Machine-learning estimates, not calculations

C2/m TaAs2(10-1) on Cmcm YSi(111) / surrogate r2SCAN+rVV10 / work of separation: 1.84 J/m²
cubic C(100)/In₂Ge₂O₇(010) junction / surrogate r2SCAN+rVV10 / work of separation: 0.9 J/m²
In(110)/Sb₂S₃(101) junction / surrogate r2SCAN+rVV10 (remark: this method failed a lab check: work of separation) / work of separation: 0.5 J/m²
AuZn(100)/BaAg₅(0001) junction / surrogate r2SCAN+rVV10 / work of separation: 2.02 J/m²
TiB(101)/TiC(100) junction / surrogate r2SCAN+rVV10 / work of separation: 3.58 J/m²
TbHg(111)/Na(110) junction / surrogate r2SCAN+rVV10 / work of separation: 0.96 J/m²
Li₂O(111)/SiS₂(100) junction / surrogate r2SCAN+rVV10 / work of separation: 0.19 J/m²
I4/m Hf5Te4(110) on P4/mmm TiAl(101) / surrogate r2SCAN+rVV10 / work of separation: 1.87 J/m²
ThTe(110)/LiTl(110) junction / surrogate r2SCAN+rVV10 / work of separation: 1.2 J/m²
Au(110)/CaIn₂P₂(101̄0) junction / surrogate r2SCAN+rVV10 (remark: this method failed a lab check: work of separation) / work of separation: 1.26 J/m²
Fm-3m ZrN(100) on C2/m Sc2Si2O7(110) / surrogate r2SCAN+rVV10 (remark: this method failed a lab check: work of separation) / work of separation: 1.64 J/m²
NdSe(100)/ScN(100) junction / surrogate r2SCAN+rVV10 (remark: this method failed a lab check: work of separation) / work of separation: 0.85 J/m²